{"formula": "rhombohedral TiBe2O4", "sg": "R-3, no. 148", "xc": "ML-r2SCAN shifted to the HSE06 gap", "index of refraction at 589 nm": 1.87}